Estimates, from a fitted model

# ML-estimated high-frequency dielectric constant
Ni2Ir3O8 is 9.6
Mg3SrSi2 is 14.9
GdBe3F9 is 1.86
Cu2ZnGeS1.89Se2.11 is 7.7
Gd(FeO2)3 is 5.3
Fe0.85Cu0.15Cr2S4 is 12.1
SmBr5O14 is 3.50
Cs2Cu2SeS5 is 4.96
RhBrF4 is 3.84
BaZnSnO4 is 3.50
ZrNBr0.6Cl0.4 is 5.3
P2V2O7 is 3.26
Te0.96S0.04O2 (space group P41212) is 5.1
ZnMn3Te4 is 7.4
GeCl2 (germanium dichloride) is 4.44
Pb0.1Sn0.9Te is 45.3
C2Dy2O7 is 3.26
Mn3Sb6WSe13S is 12.6
NdGeO3 is 4.14
KMgSbO4 is 2.80
SnAg2HgS4 is 7.1
Bi2NiSe4 is 19.4
SmZnPO5 is 3.26
N0.6Na0.4NiO2 (space group #166) is 3.62
Si4Ge2Sb2S is 14.8
Li3(CdO2)2 is 3.77
S0.08Se0.92 (space group P3121) is 8.4
Bi2Ge2SeTe4 is 32.5
Cs3DyI6 is 3.21
SmGe4P12 is 12.0
Cu6Be3Sn3Se4S8 is 7.5
Al0.7In0.3N is 4.68